Estimates for ideal, clean interfaces

Pt₂Si(112) [I4/mmm] covered by Hf₃AlN(010) [Cmcm]
functional: ML-predicted r2SCAN+rVV10
W_sep: 4.5 J m⁻²